Surrogate-model predictions

estimated r2SCAN+rVV10 gives rhombohedral Sb(0001) deposited on tetragonal RuO$_2$(100) a work of separation of 0.76 J/m².

estimated r2SCAN+rVV10 predicts that cubic ZrRh$_3$(110) deposited on tetragonal PbTiO$_3$(100) (remark: this method failed a lab check: work of separation) has a work of separation of 2.28 J/m².

estimated r2SCAN+rVV10 predicts that the ScPO$_4$(100)–La(001) interface (remark: this method failed a lab check: a work of adhesion's change between two substrates) has a work of separation of 0.99 J/m².

estimated r2SCAN+rVV10 gives hexagonal TaSi$_2$(10-10) deposited on cubic Pd(100) a work of separation of 4.42 J/m².

estimated r2SCAN+rVV10 gives the brookite-structured TiO$_2$(110)–Pt$_3$Sn(111) interface (remark: this method failed a lab check: a work of adhesion's change between two substrates) a work of separation of 0.91 J/m².

estimated r2SCAN+rVV10 gives P63/mmc YCuO2(11-20) on P42/mnm GeO2(110) a work of separation of 1.21 J/m².

estimated r2SCAN+rVV10 predicts that I4/mmm In(110) on P2/c YTaO4(11-1) (remark: this method failed a lab check: work of separation) has a work of separation of 0.41 J/m².

estimated r2SCAN+rVV10 predicts that hexagonal RhTe(10-11) deposited on tetragonal CoPt(101) has a work of separation of 1.95 J/m².

estimated r2SCAN+rVV10 gives cubic PbS(110) deposited on orthorhombic PbCl$_2$(100) a work of separation of 0.28 J/m².

estimated r2SCAN+rVV10 gives cubic Cr$_3$Si(111) deposited on tetragonal AgGaTe$_2$(103) (remark: this method failed a lab check: work of separation) a work of separation of 2.5 J/m².

estimated r2SCAN+rVV10 gives orthorhombic Ge$_2$ON$_2$(010) deposited on orthorhombic YCrO$_3$(110) a work of separation of 2.44 J/m².

estimated r2SCAN+rVV10 predicts that cubic Pd$_3$Sn(111) deposited on hexagonal AlTi$_4$N$_3$(0001) has a work of separation of 4.28 J/m².

estimated r2SCAN+rVV10 gives Cmcm Pd3Te2(021) on P6/mmm BaAg5(0001) a work of separation of 1.81 J/m².

estimated r2SCAN+rVV10 gives hexagonal Re(0001) deposited on cubic Pd$_3$Sn(100) a work of separation of 4.25 J/m².

estimated r2SCAN+rVV10 predicts that hexagonal TaSi$_2$(0001) deposited on cubic Nb(100) has a work of separation of 4.4 J/m².

estimated r2SCAN+rVV10 predicts that W(110) (Im-3m) deposited on hexagonal SrPd$_5$(0001) has a work of separation of 5.06 J/m².